Rough figures, taken from calculations and perturbed at random

compound, space group, system, method, remark, result
wurtzite BeO, P63mc, Li on Be's site next to a vacancy of Be, approximate hybrid DFT (HSE06), Li_Be–v_Be can rearrange into a lower defect, (2-/3-) level relative to the valence band maximum 3.99 eV
α-quartz GeO2, -, "N_i migration, q = +3", approximate hybrid DFT (HSE06), -, E_mig along [0 0 1] 0.77 eV
diamond cubic Si, "Fd-3m, no. 227", palladium at a substitutional site neighboring interstitial hydrogen, approximate hybrid DFT (HSE06), -, "binding energy Eb ((Pd_Si–H_i)× from Pd_Si′ + H_i•, energy cost of separating the pair) 1.51 eV"
θ-Al2O3, -, "Zr_i migration, q = +2", approximate hybrid DFT (HSE06), -, E_mig along [0 0 1] 2.05 eV
orthorhombic YF3, -, "P_i migration, q = +5", approximate DFT (r2SCAN), "1 of the search's elastic bands or relaxations gave no result, which could hide a lower path", E_mig along [0 1 0] 2.96 eV
bixbyite In2O3, -, substitutional fluorine on the oxygen site neighboring substitutional molybdenum on the indium site, approximate hybrid DFT (HSE06), -, (4+/3+) level relative to the valence band maximum 1.33 eV
BN, "F-43m, no. 216", substitutional silicon on the boron site neighboring a boron vacancy defect, approximate hybrid DFT (HSE06), -, "binding energy Eb (neutral defects, energy cost of separating the pair) 4.94 eV"
HfZrO4, Pc, "C on O's site next to Sr on Hf's site, an ordered alloy", approximate hybrid DFT (HSE06), the host may rearrange around C_O–Sr_Hf(+2), (2+/0) level relative to the valence band maximum 3.11 eV
GaAs, F-43m, "Ca migration by the vacancy mechanism, zinc-blende, on Ga's site, paired with a vacancy of Ga, charge -4", approximate hybrid DFT (HSE06), "The guest and the vacancy have formal charges of one sign, so they may repel, and be kept together only by the definition; The r2SCAN search in 216 sites also met a path whose top is at only about 1.9 eV; The lowest form's or the saddle's largest moves, in the smaller cell and then in HSE06, add up to over 0.8 Å, so HSE06's value is less sure", barrier to long-range migration in three dimensions 1.91 eV
monoclinic HfO2, P21/c, La on Hf's site next to W on Hf's site, approximate hybrid DFT (HSE06), the host may rearrange around La_Hf(+2), "binding energy Eb (Fermi level at the host's own trapped hole's level, energy cost of separating the pair) 0.28 eV"
wurtzite AlN, -, substitutional scandium on the aluminum site neighboring substitutional titanium on the aluminum site, approximate hybrid DFT (HSE06), -, "binding energy Eb ((Sc_Al–Ti_Al)× from Sc_Al× + Ti_Al×, energy cost of separating the pair) 0.02 eV"
β-Ga2O3, "C2/m, no. 12", substitutional fluorine on the oxygen site neighboring substitutional iron on the gallium site, approximate hybrid DFT (HSE06), -, (+/0) level relative to the valence band maximum 2.9 eV
C, Fd-3m, Al on C's site next to P on C's site, approximate hybrid DFT (HSE06), -, (+/0) level relative to the valence band maximum 0.56 eV
rutile TiO2, "P4_2/mnm, no. 136", substitutional fluorine on the oxygen site neighboring a titanium vacancy defect, approximate hybrid DFT (HSE06), sensitive to the host's soft mode; the host may rearrange around F_O–v_Ti(0); F_O–v_Ti can rearrange into a lower defect; the host may rearrange around v_Ti(0), "binding energy Eb (neutral defects, energy cost of separating the pair) 2.09 eV"
wurtzite GaN, -, substitutional calcium on the gallium site neighboring substitutional zinc on the gallium site, approximate hybrid DFT (HSE06), -, (-/2-) level relative to the valence band maximum 1.49 eV
4H-SiC, -, substitutional chlorine on the carbon site neighboring interstitial hydrogen, approximate hybrid DFT (HSE06), -, (0/-) level relative to the valence band maximum 2.79 eV